Machine-learning estimates, not calculations

ML-predicted r2SCAN run on Al2O3 [C2/m], P_O with a neighbouring V_O [+3], θ-phase finished: migration barrier = 2.43 eV